# A fitted model's guesses (not calculations)

Calculations on PPt4Cu3(0001) (space group #166) with ML-r2SCAN yield a r2SCAN E_ad(CO) of -1.39 eV.